Estimates from a network trained on simulations for materials that may not exist:

1. non-crystalline Si₂₀.₅La₈.₈Al₇.₃O₅₉.₅N₃.₈: ML-r²SCAN with HSE06's shift (remark: a learned potential made the glass; this method failed a lab check) estimated optical band gap (Tauc) 5.96 eV
2. non-crystalline Sb-Ge-Se (37 at.% Ge and 23 at.% Se, balance Sb): ML-r²SCAN with HSE06's shift (remark: a learned potential made the glass; this method failed a lab check) estimated optical band gap (Tauc) 0.27 eV
3. non-crystalline Se-Ge (22 at.% Ge, balance Se): ML-r²SCAN with HSE06's shift (remark: a learned potential made the glass; this method failed a lab check) estimated optical band gap (Tauc) 1.74 eV
4. amorphous Zr81Si19 oxynitride with 80% N: ML-r²SCAN with HSE06's shift (remark: a learned potential made the glass; this method failed a lab check) estimated optical band gap (Tauc) 2.85 eV
5. non-crystalline tin indium tungsten oxide (Sn₀.₄In₀.₃₇W₀.₂₃O₂.₀₄₅): ML-r²SCAN with HSE06's shift (remark: a learned potential made the glass; this method failed a lab check) estimated optical band gap (Tauc) 3.37 eV
6. amorphous Zn44Si39Co17 oxynitride with 14% N: ML-r²SCAN with HSE06's shift (remark: a learned potential made the glass; this method failed a lab check) estimated optical band gap (Tauc) 3.89 eV
7. amorphous B47Mo44Mg9 oxynitride with 24% N: ML-r²SCAN with HSE06's shift (remark: a learned potential made the glass; this method failed a lab check) estimated optical band gap (Tauc) 3.49 eV
8. non-crystalline Ge-Se-S (26 at.% Se and 18 at.% S, balance Ge): ML-r²SCAN with HSE06's shift (remark: a learned potential made the glass; this method failed a lab check) estimated optical band gap (Tauc) 0.66 eV
9. amorphous Zr56La34Hf10 oxynitride with 5% N: ML-r²SCAN with HSE06's shift (remark: a learned potential made the glass; this method failed a lab check) estimated optical band gap (Tauc) 4.31 eV
10. amorphous Hf42Si36Sc22 oxide: ML-r²SCAN with HSE06's shift (remark: a learned potential made the glass; this method failed a lab check) estimated optical band gap (Tauc) 5.83 eV
11. amorphous Zr77Sb23 oxide: ML-r²SCAN with HSE06's shift (remark: a learned potential made the glass; this method failed a lab check) estimated optical band gap (Tauc) 4.56 eV
12. non-crystalline silicon boron aluminum oxide (Si₀.₅₈B₀.₂₃Al₀.₁₉O₁.₇₉): ML-r²SCAN with HSE06's shift (remark: a learned potential made the glass; this method failed a lab check) estimated optical band gap (Tauc) 7.28 eV
13. non-crystalline zinc indium silicon hafnium oxide (Zn₀.₄In₀.₃₄Si₀.₂₁Hf₀.₀₅O₁.₄₃): ML-r²SCAN with HSE06's shift (remark: a learned potential made the glass; this method failed a lab check) estimated optical band gap (Tauc) 2.95 eV
14. amorphous Ta64Si27Fe9 oxide: ML-r²SCAN with HSE06's shift (remark: a learned potential made the glass; this method failed a lab check) estimated optical band gap (Tauc) 4.75 eV
15. non-crystalline silicon yttrium aluminum boron oxide (Si₀.₃₁Y₀.₃Al₀.₂₅B₀.₁₄O₁.₆₅₅): ML-r²SCAN with HSE06's shift (remark: a learned potential made the glass; this method failed a lab check) estimated optical band gap (Tauc) 6.38 eV
16. non-crystalline Si₃₃.₁Sr₆.₃O₃₇N₂₃.₆: ML-r²SCAN with HSE06's shift (remark: a learned potential made the glass; this method failed a lab check) estimated optical band gap (Tauc) 5.20 eV
17. amorphous Si8Se72Te20: ML-r²SCAN with HSE06's shift (remark: a learned potential made the glass; this method failed a lab check) estimated optical band gap (Tauc) 1.09 eV
18. non-crystalline Ti-W-Na-O (cation ratio Ti:W:Na = 84:8:8): ML-r²SCAN with HSE06's shift (remark: a learned potential made the glass; this method failed a lab check) estimated optical band gap (Tauc) 3.99 eV
19. amorphous Ge30In10Pb52Se8: ML-r²SCAN with HSE06's shift (remark: a learned potential made the glass; this method failed a lab check) estimated optical band gap (Tauc) 0.64 eV
20. a-La-Al-O-N (cation ratio La:Al = 77:23, N/(N+O) = 0.35): ML-r²SCAN with HSE06's shift (remark: a learned potential made the glass; this method failed a lab check) estimated optical band gap (Tauc) 3.09 eV
21. non-crystalline indium hafnium lead oxide (In₀.₇Hf₀.₁₈Pb₀.₁₂O₁.₅₃): ML-r²SCAN with HSE06's shift (remark: a learned potential made the glass; this method failed a lab check) estimated optical band gap (Tauc) 2.68 eV
22. non-crystalline scandium zirconium oxide (Sc₀.₆₉Zr₀.₃₁O₁.₆₅₅): ML-r²SCAN with HSE06's shift (remark: a learned potential made the glass; this method failed a lab check) estimated optical band gap (Tauc) 5.26 eV
23. non-crystalline lanthanum gallium niobium oxide (La₀.₅₃Ga₀.₃₃Nb₀.₁₄O₁.₆₄): ML-r²SCAN with HSE06's shift (remark: a learned potential made the glass; this method failed a lab check) estimated optical band gap (Tauc) 4.73 eV
24. amorphous Si56B24Ge20 oxide: ML-r²SCAN with HSE06's shift (remark: a learned potential made the glass; this method failed a lab check) estimated optical band gap (Tauc) 6.34 eV
25. amorphous Si87Na13 oxide: ML-r²SCAN with HSE06's shift (remark: a learned potential made the glass; this method failed a lab check) estimated optical band gap (Tauc) 7.12 eV
26. non-crystalline Te-S-Si (34 at.% S and 18 at.% Si, balance Te): ML-r²SCAN with HSE06's shift (remark: a learned potential made the glass; this method failed a lab check) estimated optical band gap (Tauc) 0.82 eV
27. non-crystalline Ti₂₂.₄Si₁₄.₉O₃₈.₉N₂₃.₈: ML-r²SCAN with HSE06's shift (remark: a learned potential made the glass; this method failed a lab check) estimated optical band gap (Tauc) 3.31 eV
28. non-crystalline Te-S-Ge (25 at.% S and 21 at.% Ge, balance Te): ML-r²SCAN with HSE06's shift (remark: a learned potential made the glass; this method failed a lab check) estimated optical band gap (Tauc) 0.81 eV
29. non-crystalline aluminum titanium phosphorus oxide (Al₀.₅Ti₀.₂₇P₀.₂₃O₁.₈₆₅): ML-r²SCAN with HSE06's shift (remark: a learned potential made the glass; this method failed a lab check) estimated optical band gap (Tauc) 4.38 eV
30. non-crystalline Te-S-Si (37 at.% S and 13 at.% Si, balance Te): ML-r²SCAN with HSE06's shift (remark: a learned potential made the glass; this method failed a lab check) estimated optical band gap (Tauc) 0.73 eV
31. amorphous Ta70B30 oxide: ML-r²SCAN with HSE06's shift (remark: a learned potential made the glass; this method failed a lab check) estimated optical band gap (Tauc) 4.79 eV
32. non-crystalline Se-Ge-Sn (31 at.% Ge and 5 at.% Sn, balance Se): ML-r²SCAN with HSE06's shift (remark: a learned potential made the glass; this method failed a lab check) estimated optical band gap (Tauc) 1.36 eV